ML estimates for possibly hypothetical materials.

[ML-r2SCAN+U] tetragonal PbCo7F16 (space group P-4n2): effective hole mass = 22.0 mₑ
[ML-DFT (r2SCAN)] tetragonal SnF4 (tin(IV) fluoride) (space group I41/a): effective hole mass = 9.7 mₑ
[ML-r2SCAN+rVV10] FrCsVS3 (space group C2/m): effective hole mass = 8.0 mₑ
[ML-r2SCAN+rVV10] rhombohedral La4CuH4C12N17 (space group R3): effective hole mass = 8.3 mₑ
[ML-DFT (r2SCAN)] CuAlTeS (space group I212121): effective hole mass = 0.80 mₑ
[ML-r2SCAN+rVV10] triclinic Rb2Ra3SrCr2Te8 (space group P-1): effective hole mass = 2.23 mₑ
[ML-r2SCAN+U] trigonal Ca2Al4O9 (space group P-3c1): effective hole mass = 4.6 mₑ
[ML-r2SCAN+U] Pt(SO4)2 (space group Pc): effective hole mass = 9.6 mₑ
[ML-r2SCAN+rVV10] rhombohedral Cs3NbTeS3 (space group R3m): effective hole mass = 2.79 mₑ
[ML-r2SCAN+rVV10] monoclinic Bi2MoO4(TeO3)2 (space group C2/c): effective hole mass = 2.16 mₑ
[ML-DFT (r2SCAN)] tetragonal LiNpF5 (space group I41/a): effective hole mass = 43 mₑ
[ML-r2SCAN+rVV10] orthorhombic ordered Na2.5Li2.5AgSb2 (space group Fddd): effective hole mass = 0.38 mₑ
[ML-DFT (r2SCAN)] tetragonal Na7O2I3 (space group I4/mmm): effective hole mass = 6.9 mₑ
[ML-r2SCAN+rVV10] orthorhombic Fr4H6C5O8 (space group Cmcm): effective hole mass = 6.6 mₑ
[ML-DFT (r2SCAN)] trigonal Li2CeAs2 (space group P-3m1): effective hole mass = 1.40 mₑ
[ML-r2SCAN+U+rVV10] monoclinic CsFrMnBr4 (space group P21/m): effective hole mass = 2.30 mₑ
[ML-r2SCAN+U+rVV10] trigonal Tc3TeCl7 (space group P3m1): effective hole mass = 9.3 mₑ
[ML-r2SCAN+rVV10] monoclinic KTmZrSe4 (space group P21/c): effective hole mass = 0.57 mₑ
[ML-r2SCAN+rVV10] tetragonal Na2ZnSiTe4 (space group I-4): effective hole mass = 0.66 mₑ
[ML-r2SCAN+rVV10] AgGaTeSe (space group I212121): effective hole mass = 0.54 mₑ
[ML-DFT (r2SCAN)] orthorhombic Te2SeO7 (space group Pmn21): effective hole mass = 2.54 mₑ
[ML-DFT (r2SCAN)] CoCuScSeS2 (space group P21): effective hole mass = 1.89 mₑ
[ML-DFT (r2SCAN)] tetragonal Cu10Mg2In4S13 (space group I-42m): effective hole mass = 1.22 mₑ
[ML-r2SCAN+U] Ra2MnNbO6 (space group P-1): effective hole mass = 1.27 mₑ